Output of a DFT surrogate for possibly hypothetical materials (not simulated directly)

orthorhombic Ta5B6(010) deposited on cubic BaS(100); ML-r2SCAN+rVV10 (remark: this method failed a lab check); interface separation energy 1.2 J/m2